Crystal, Symmetry, Theory, Solar absorptance of an opaque sample [%]
Sr12La4Y3ScPt12, P4/mmm, ML-r2SCAN, 44.5
Y2CoSn4, Amm2, ML-r2SCAN, 46.0
Ni8Pt3Ga, Cm, ML-r2SCAN, 30.0
Eu2YS3, Immm, ML-r2SCAN, 62.3
BaCu2P2, I4/mmm, ML-r2SCAN, 57.3
Mg2Zr4CrIr4W, Immm, ML-r2SCAN, 43.2
Ba2AuBi5, I4mm, ML-r2SCAN, 34.9
Zn5In5Cu2Pd6, P-1, ML-r2SCAN, 27.2
O4Ag3, R-3m, ML-r2SCAN, 60.6
CaLaBi2Ir2, P-3m1, ML-r2SCAN+rVV10, 49.8
AuZn2Sn, Cm, ML-r2SCAN, 23.5
Hf2NbGa, P4/mmm, ML-r2SCAN, 43.1
Pd2Pt5Zn, I4/mmm, ML-r2SCAN, 25.7
CaLa2Mg6, P6/mmm, ML-r2SCAN, 30.4
Ca2Hf9Mg3Zn4Rh14, P4/mmm, ML-r2SCAN, 43.6
LaCo4Ga, Cmmm, ML-r2SCAN, 39.0
Zn4W4Cr, I4/mmm, ML-r2SCAN, 42.8
CaSc4Ag, Pmma, ML-r2SCAN, 43.5
LaScZn2Si2, P-3m1, ML-r2SCAN, 49.3
Ti5PB2, I4/mcm, ML-r2SCAN, 47.0
Al4Sb3Se, Cmmm, ML-r2SCAN+rVV10, 59.8
W2Fe5Zn, Amm2, ML-r2SCAN, 40.0
Hf2Ni9As, P4/mmm, ML-r2SCAN, 40.8
BaAgIn6, P-6m2, ML-r2SCAN, 27.4
SrAgZn2Sn, Imm2, ML-r2SCAN, 39.0
Ti2ZnSn4, C2/m, ML-r2SCAN, 42.5
Ca3La2Ni4Ag2Ir7, Amm2, ML-r2SCAN, 38.1
Zr2Au3Ga4Sn, P-4m2, ML-r2SCAN, 39.2
La2RhGe2, C2/m, ML-r2SCAN, 49.8
CoRu4Al, Fddd, ML-r2SCAN, 30.1
Sr4Rh3Si, Pmm2, ML-r2SCAN, 51.0
Al8AsTe4Se3, R-3m, ML-r2SCAN+rVV10, 60.5